{"compound": "Fddd TiGe2(001) on Fm-3m CeO2(111)", "method": "ML-r²SCAN+rVV10", "remark": "this method failed a lab check", "work of separation [J/m²]": 1.71}